Properties predicted by machine learning for possibly hypothetical materials (not first-principles results)

With ML-r2SCAN, we obtain for Pd in dilute solid solution in fcc Rh an impurity solution energy relative to its pure element of 0.32 eV.